formula, theory, remark, φ_Bn [eV]
P6₃/mmc Ti (101̄1) deposited on P2₁/m Bi₂In₄S₉ (001), ML-r2SCAN+rVV10 with HSE06 band edges, this method failed a lab check, 0.3
Pm3̄m TbZn (110) deposited on F4̄3m ZnS (110), ML-r2SCAN+rVV10 with HSE06 band edges, this method failed a lab check; 4f levels left out, 0.9
Pm3̄m RuAl (100) deposited on Pnma SrZrO₃ (010), ML-r2SCAN+rVV10 with HSE06 band edges, this method failed a lab check, 2.3
Cmcm ZrSi (111) deposited on Fm3̄m CaS (100), ML-r2SCAN+rVV10 with HSE06 band edges, this method failed a lab check, 1.0